Estimated by a model fitted to DFT

stannous oxide in P4/nmm, tetragonal, diffusion of interstitial vanadium, tetragonal, 5+ charge state by estimated HSE → migration barrier 1.22 eV
WS2 in P63/mmc, In migration by the interstitial mechanism, bulk 2H, charge +3 by ML-r²SCAN → migration barrier 1.42 eV
aluminum arsenide, diffusion of interstitial Au, 1+ charge state by estimated r²SCAN → migration barrier 0.47 eV
zinc(II) oxide, diffusion of interstitial Ba, 2+ charge state by ML-estimated r²SCAN → migration barrier 0.95 eV
zinc telluride, vacancy-mediated Ge diffusion on the Zn sublattice, 2- charge state by ML-r²SCAN → migration barrier 1.6 eV
GaN in P63mc, Nb migration by the vacancy mechanism, wurtzite, on Ga's site, paired with a vacancy of Ga, charge -1 by estimated HSE → migration barrier 2.66 eV
beryllia in P6_3mc, hexagonal, vacancy-mediated Te diffusion on the O sublattice, wurtzite, 2- charge state by ML-estimated r²SCAN → migration barrier 5.4 eV
InP in F-43m, Au migration by the interstitial mechanism, zinc-blende, charge -1 by ML-predicted r²SCAN → migration barrier 0.75 eV